Surrogate-model predictions

ML-hybrid DFT (HSE06) run on monoclinic HfO₂, As_O–Zr_Hf complex (remark: shallow levels aren't counted) finished: charge-state transition level (2+/+) referenced to the VBM = 2.18 eV